{"compound": "In0.875Ga0.125As0.375P0.625–Al0.6875Ga0.3125As0.5625Sb0.4375 heterointerface on In0.5Al0.5As(001)", "method": "ML-HSE06 + spin-orbit coupling", "remark": "this method failed a lab check", "electron barrier from the first layer into the second [eV]": 0.85}
{"compound": "GaSb–In0.1875Al0.8125As0.6875Sb0.3125 heterointerface on InP(110)", "method": "ML-HSE06 + spin-orbit coupling", "remark": "this method failed a lab check", "electron barrier from the first layer into the second [eV]": 0.18}
{"compound": "InGaAs (In fraction 0.25)–Zn0.8125Mg0.1875S0.125Se0.875 heterointerface on In0.375Ga0.625As(110)", "method": "ML-HSE06 + spin-orbit coupling", "remark": "this method failed a lab check", "electron barrier from the first layer into the second [eV]": 0.41}
{"compound": "HgCdSe (Hg fraction 0.25)–In0.8125Ga0.1875As0.875Sb0.125 heterointerface on CdS0.125Se0.875(001)", "method": "ML-HSE06 + spin-orbit coupling", "remark": "this method failed a lab check", "electron barrier from the first layer into the second [eV]": 0.01}
{"compound": "AlSb–In0.5Al0.5As0.5Sb0.5 heterointerface on GaSb(001)", "method": "ML-HSE06 + spin-orbit coupling", "remark": "this method failed a lab check", "electron barrier from the first layer into the second [eV]": -0.52}
{"compound": "Al0.75Ga0.25As0.375P0.4375Sb0.1875/In0.125Ga0.875As on GaAs(110)", "method": "ML-HSE06 + spin-orbit coupling", "remark": "this method failed a lab check", "electron barrier from the first layer into the second [eV]": -0.19}
{"compound": "InAlP (In fraction 0.375)–In0.4375Al0.5625As0.9375P0.0625 heterointerface on InP(001)", "method": "ML-HSE06 + spin-orbit coupling", "remark": "this method failed a lab check", "electron barrier from the first layer into the second [eV]": 0.10}
{"compound": "GaAs0.4375P0.5625/In0.125Al0.875As0.3125P0.6875 on GaAs(001)", "method": "ML-HSE06 + spin-orbit coupling", "remark": "this method failed a lab check", "electron barrier from the first layer into the second [eV]": -0.34}
{"compound": "CdSeTe (Te fraction 0.6875)–InAlAs (In fraction 0.6875) heterointerface on GaSb(001)", "method": "ML-HSE06 + spin-orbit coupling", "remark": "this method failed a lab check", "electron barrier from the first layer into the second [eV]": -0.27}
{"compound": "ZnS/ZnS0.5Se0.5 on Ge(110)", "method": "ML-HSE06 + spin-orbit coupling", "remark": "this method failed a lab check", "electron barrier from the first layer into the second [eV]": 0.00}
{"compound": "AlGaSb (Al fraction 0.3125)–AlGaAs (Al fraction 0.125) heterointerface on GaSb(001)", "method": "ML-HSE06 + spin-orbit coupling", "remark": "this method failed a lab check", "electron barrier from the first layer into the second [eV]": -0.89}
{"compound": "In0.25Al0.3125Ga0.4375N–In0.0625Al0.625Ga0.3125N heterointerface on GaN(0001)", "method": "ML-HSE06 + spin-orbit coupling", "remark": "this method failed a lab check", "electron barrier from the first layer into the second [eV]": 0.86}
{"compound": "Si0.09375Ge0.90625/Si0.71875Ge0.28125 on GaP(001)", "method": "ML-HSE06 + spin-orbit coupling", "remark": "this method failed a lab check", "electron barrier from the first layer into the second [eV]": -0.24}
{"compound": "GaAs–AlPSb (Sb fraction 0.375) heterointerface on GaP(001)", "method": "ML-HSE06 + spin-orbit coupling", "remark": "this method failed a lab check", "electron barrier from the first layer into the second [eV]": -0.59}
{"compound": "InAlAs (In fraction 0.8125)–GaAsSb (Sb fraction 0.875) heterointerface on GaSb(001)", "method": "ML-HSE06 + spin-orbit coupling", "remark": "this method failed a lab check", "electron barrier from the first layer into the second [eV]": 0.48}
{"compound": "Ge/In0.0625Al0.9375As0.3125P0.6875 on Si(001)", "method": "ML-HSE06 + spin-orbit coupling", "remark": "this method failed a lab check", "electron barrier from the first layer into the second [eV]": -0.36}